Surrogate-model predictions

Fm-3m PtIn2(111) on Im-3m Cs(110)
functional: ML-predicted r2SCAN+rVV10
work of separation: 0.8 J/m2

Fd-3m SrPd2(100) on Pm-3m LiTl(100)
functional: ML-predicted r2SCAN+rVV10
work of separation: 1.8 J/m2

ScF₃(110)/Bi₂OS₂(001) interface
functional: ML-predicted r2SCAN+rVV10
work of separation: 0.3 J/m2

Na(100)/RuB₂(001) interface
functional: ML-predicted r2SCAN+rVV10
work of separation: 1.7 J/m2

Sr₄P₂O(001)/BeS(100) interface
functional: ML-predicted r2SCAN+rVV10
work of separation: 2.1 J/m2

Sb(0001) deposited on CeO₂(110)
functional: ML-predicted r2SCAN+rVV10
remark: this method failed a lab check: a work of adhesion's change between two substrates
work of separation: 0.4 J/m2

CoGa(110)/Ni₂In₃(011̄1) interface
functional: ML-predicted r2SCAN+rVV10
work of separation: 2.3 J/m2

P6/mmm HfB2(10-11) on Fm-3m K2Pt(111)
functional: ML-predicted r2SCAN+rVV10
remark: this method failed a lab check: work of separation
work of separation: 1.6 J/m2

Sc(0001) deposited on BaO(110)
functional: ML-predicted r2SCAN+rVV10
remark: this method failed a lab check: a work of adhesion's change between two substrates
work of separation: 2.1 J/m2

Ti₂AlN(0001)/PdSi(011) interface
functional: ML-predicted r2SCAN+rVV10
work of separation: 3.9 J/m2

YAg(111)/SrMg₂As₂(101̄1) interface
functional: ML-predicted r2SCAN+rVV10
remark: this method failed a lab check: work of separation
work of separation: 1.3 J/m2

Zr₂Si(101)/CoSn₂(101) interface
functional: ML-predicted r2SCAN+rVV10
work of separation: 3.1 J/m2